| Formula | Space group | Functional | Remark | Result |
|---|---|---|---|---|
| cubic nickel vanadium oxide NiV3O6 (211) surface | No. 206 | ML-r2SCAN | - | specific surface energy 1.28 J m-2 |
| orthorhombic Zr2Ta3Ru intermetallic | No. 65 | ML-r2SCAN | - | K0 168 GPa |
| single-layer HfS2/Sb (01-12) | - | ML-r2SCAN+rVV10 with HSE06 band edges | this method failed a lab check | Schottky barrier height for electrons 0.25 eV |
| orthorhombic Co3TcMoH2Ir3 | No. 31 | ML-r2SCAN | - | heat of formation -0.02 eV atom⁻¹ |